Within ML-r2SCAN, Ca$_2$RuRhSi$_2$ (space group P$\bar{4}$m2) is found to have a position of the lowest plasmon resonance of 14.9 eV. A neutral Se vacancy in RbNa3Hg2Se2 (space group I4/mmm) was studied in ML-r²SCAN+rVV10, where its vacancy-induced Δμ$_{tot}$ equals -0.002 μB. zinc hexafluorozirconate (space group R$\bar{3}$) was studied in ML-r²SCAN shifted to the HSE06 gap, where its predicted blueshift of the absorption onset from the bandgap equals 0.144 eV. Within ML-r2SCAN, Cr$_7$MoN$_8$ (space group Fm$\bar{3}$m) is found to have an elastic tensor component C$_{11}$ of 529 GPa. Within ML-r2SCAN, Mn$_{12}$Ni$_5$In (space group Immm) is found to have a visible light transmittance of a 10 nm film of 20.6 %. Within ML-r2SCAN, ScAu$_2$ (space group I4/mmm) is found to have a highest phonon frequency ω$_{max}$ of 247 cm^-1. SrSO2 (space group Pbcm) was studied in ML-r²SCAN shifted to the HSE06 gap, where its static electronic birefringence equals 0.126. Antimony replacing tin in ScAuSn (space group F$\bar{4}$3m) (in the growth regime where the defect forms most readily) was studied in ML-r²SCAN with HSE06 band edges (remark: further charges may be stable), where its formation energy at the VBM for charge state +1 equals -0.05 eV. Within ML-r2SCAN, Cs$_2$Zn$_3$AcF$_{12}$ (space group R$\bar{3}$m) is found to have a 633 nm reflectance of 5.0 %. Ba$_2$MgGa$_3$ (space group Cm) was studied in ML-r2SCAN, where its electronic DOS at the Fermi energy equals 0.506 per eV per atom. Within ML-r²SCAN+rVV10 shifted to the HSE06 gap, BaNiBS3 (space group P21) is found to have a direct optical absorption coefficient α at λ = 589 nm of 1.2 per μm. Within ML-r²SCAN+rVV10, Y$_8$As$_5$Ti (space group I$\bar{4}$) is found to have a bulk-to-shear modulus ratio of 1.76. Within ML-r2SCAN, Pr$_2$FeH$_2$ (space group I4/mmm) is found to have a visible light transmittance of a 10 nm film of 33.2 %. Ca5Al2P6 (space group Pbam) (at 300 K) was studied in ML-r2SCAN, where its median mean free path (MFP) of heat-conducting phonons equals 28.8 nm. Within ML-r²SCAN+rVV10, LiBiS$_2$ (space group P2$_1$/m) is found to have a predicted direct gap E$_g$^dir of 1.57 eV. Hf$_8$SnGe$_7$S$_{24}$ (space group C2/m) was studied in ML-r²SCAN shifted to the HSE06 gap+SOC, where its index of refraction at 589 nm equals 3.48.